Estimated by a model fitted to DFT

| formula | method | remark | result |
|---|---|---|---|
| orthorhombic tantalum monoboride (001)/cubic barium selenide (100) interface | surrogate r²SCAN+rVV10 | this method failed a lab check: work of separation | interface separation energy 0.9 J m-2 |
| AgMg(110) on Mo2C(111) (ζ-Fe2N structure) | surrogate r²SCAN+rVV10 | this method has passed no lab check, and failed one on pairs that react | work of interfacial separation per unit area 2.4 J m-2 |
| cubic YZn (100)/cubic LiTl (100) interface | surrogate r²SCAN+rVV10 | - | interface separation energy 2.5 J m-2 |
| P-3m1 PtSe2(0001) on Imm2 SrSi6N8(110) | surrogate r²SCAN+rVV10 | this method failed a lab check: work of separation | interface separation energy 0.5 J m-2 |
| cubic aluminum arsenide (110)/cubic strontium titanate (100) interface | surrogate r²SCAN+rVV10 | - | interface separation energy 1 J m-2 |
| rhombohedral copper aluminum oxide (01-12)/cubic titanium nickel tin (110) interface | surrogate r²SCAN+rVV10 | - | interface separation energy 1.8 J m-2 |
| tetragonal niobium arsenide (001)/monoclinic LiTa3O8 (010) interface | surrogate r²SCAN+rVV10 | this method failed a lab check: work of separation | interface separation energy 3 J m-2 |
| cubic MgAg (110)/orthorhombic chrome carbide (001) interface | surrogate r²SCAN+rVV10 | - | interface separation energy 2.8 J m-2 |
| orthorhombic ditungsten carbide (101)/tetragonal tungsten disilicide (101) interface | surrogate r²SCAN+rVV10 | - | interface separation energy 3.9 J m-2 |
| silica (101) [I-42d]/cubic boron phosphide (110) interface | surrogate r²SCAN+rVV10 | - | interface separation energy 1.9 J m-2 |
| cubic TiRu (110)/cubic LaPt2 (110) interface | surrogate r²SCAN+rVV10 | - | interface separation energy 3.8 J m-2 |
| P21/c NdS2(010) on F-43m BN(100) | surrogate r²SCAN+rVV10 | - | interface separation energy 1.4 J m-2 |
| cubic ZrW2 (100)/cubic Ir3Ge7 (100) interface | surrogate r²SCAN+rVV10 | - | interface separation energy 4.2 J m-2 |
| tetragonal Y2BiO2 (103)/hexagonal Hf5Al3N (10-10) interface | surrogate r²SCAN+rVV10 | - | interface separation energy 1.8 J m-2 |
| orthorhombic nickel monoboride (111)/rhombohedral thallium bismuth sulfide (10-14) interface | surrogate r²SCAN+rVV10 | this method failed a lab check: work of separation | interface separation energy 1 J m-2 |
| Pnma ZrGe(010) on Fm-3m Cu(100) | surrogate r²SCAN+rVV10 | - | interface separation energy 2.7 J m-2 |
| orthorhombic Sr2SnS4 (010)/orthorhombic barium titanate (010) interface | surrogate r²SCAN+rVV10 | - | interface separation energy 1.1 J m-2 |
| Fm-3m Ir(100) on Fm-3m DyH2(111) | surrogate r²SCAN+rVV10 | - | interface separation energy 3.9 J m-2 |
| Im-3m V(100) on Pm-3m TaIr3(100) | surrogate r²SCAN+rVV10 | - | interface separation energy 6 J m-2 |
| cubic NdHg (110)/orthorhombic zirconium disilicide (001) interface | surrogate r²SCAN+rVV10 | - | interface separation energy 2.1 J m-2 |
| cubic barium magnesium tungstate (100)/cubic cobalt chromite (100) interface | surrogate r²SCAN+rVV10 | - | interface separation energy 2.1 J m-2 |
| iridium (111)–calcium tungstate (112) interface | surrogate r²SCAN+rVV10 | this method failed a lab check: a work of adhesion's change between two substrates | work of interfacial separation per unit area 0.8 J m-2 |
| orthorhombic V3B4 (001)/orthorhombic zinc chloride (010) interface | surrogate r²SCAN+rVV10 | this method failed a lab check: work of separation | interface separation energy 1.7 J m-2 |
| Immm Sr2PdO3(001) on P-6m2 InSe(0001) | surrogate r²SCAN+rVV10 | - | interface separation energy 0.4 J m-2 |
| monoclinic aluminum niobate (20-1)/tetragonal tin(IV) fluoride (001) interface | surrogate r²SCAN+rVV10 | - | interface separation energy 0.2 J m-2 |
| cubic FeCo (110)/tetragonal dizirconium silicide (101) interface | surrogate r²SCAN+rVV10 | - | interface separation energy 3.5 J m-2 |
| Fd-3m Si(111) on Fm-3m HgF2(111) | surrogate r²SCAN+rVV10 | - | interface separation energy 2.9 J m-2 |
| cubic carbon (110)/cubic HoNiSb (110) interface | surrogate r²SCAN+rVV10 | - | interface separation energy 3.1 J m-2 |
| tetragonal Pd4Se (001)/tetragonal titanium trialuminide (001) interface | surrogate r²SCAN+rVV10 | - | interface separation energy 5 J m-2 |
| Pnma Ni2Ge(001) on Cmce FeSi2(010) | surrogate r²SCAN+rVV10 | this method failed a lab check: work of separation | interface separation energy 3.4 J m-2 |
| I4/mmm Y2BiO2(101) on I4/mmm VNi3(001) | surrogate r²SCAN+rVV10 | - | interface separation energy 2.2 J m-2 |
| cubic Mo3Al2C (100)/monoclinic indium niobate (11-1) interface | surrogate r²SCAN+rVV10 | this method failed a lab check: work of separation | interface separation energy 2.2 J m-2 |